ML-r²SCAN predicts that MnCoRhGe (F-43m) (remark: without LO-TO splitting) has a maximum zone-center phonon frequency (no LO-TO splitting) of 251 cm^-1. ML-r2SCAN+rVV10 predicts that ZnGaIO6 (P312) (remark: without LO-TO splitting) has a maximum zone-center phonon frequency (no LO-TO splitting) of 738 cm^-1. ML-r2SCAN+U predicts that SrAu(PSe4)F2 (P2_1/c) (remark: without LO-TO splitting) has a maximum zone-center phonon frequency (no LO-TO splitting) of 626 cm^-1. ML-r²SCAN predicts that Ho2Mg2Br (P6_3/mmc) (remark: without LO-TO splitting) has a maximum zone-center phonon frequency (no LO-TO splitting) of 262 cm^-1. ML-r2SCAN+U predicts that YBiSn2O7 (C2) (remark: without LO-TO splitting) has a maximum zone-center phonon frequency (no LO-TO splitting) of 724 cm^-1. ML-r2SCAN+U predicts that Li2CoMn(PO4)2 (Pmc2_1) (remark: without LO-TO splitting) has a maximum zone-center phonon frequency (no LO-TO splitting) of 1139 cm^-1. ML-r2SCAN+U predicts that Ra3NiSb2O9 (P6_3/mmc) (remark: without LO-TO splitting) has a maximum zone-center phonon frequency (no LO-TO splitting) of 738 cm^-1. ML-r2SCAN+rVV10 predicts that Cd2As3P (P2) (remark: without LO-TO splitting) has a maximum zone-center phonon frequency (no LO-TO splitting) of 395 cm^-1. ML-r²SCAN gives stannite Ag2CoSnS4 (remark: without LO-TO splitting) a maximum zone-center phonon frequency (no LO-TO splitting) of 337 cm^-1. ML-r²SCAN gives RaPdIrO6 (P-31c) (remark: without LO-TO splitting) a maximum zone-center phonon frequency (no LO-TO splitting) of 679 cm^-1. ML-r2SCAN+U gives Li4Zr3Mn3S14 (P-1) (remark: without LO-TO splitting) a maximum zone-center phonon frequency (no LO-TO splitting) of 394 cm^-1. ML-r²SCAN predicts that Mn3Ga2Si (Cmmm) (remark: without LO-TO splitting) has a maximum zone-center phonon frequency (no LO-TO splitting) of 321 cm^-1. ML-r²SCAN gives CaY2SnO6 (R3) (remark: without LO-TO splitting) a maximum zone-center phonon frequency (no LO-TO splitting) of 620 cm^-1. ML-PBE0 gives Sc5Ga5Te6O9 (C2/c) (remark: without LO-TO splitting) a maximum zone-center phonon frequency (no LO-TO splitting) of 714 cm^-1. ML-r²SCAN predicts that PbF2 (Pna21) (remark: without LO-TO splitting) has a maximum zone-center phonon frequency (no LO-TO splitting) of 374 cm^-1. ML-r²SCAN gives LiInSnP2S (Pca2_1) (remark: without LO-TO splitting) a maximum zone-center phonon frequency (no LO-TO splitting) of 411 cm^-1.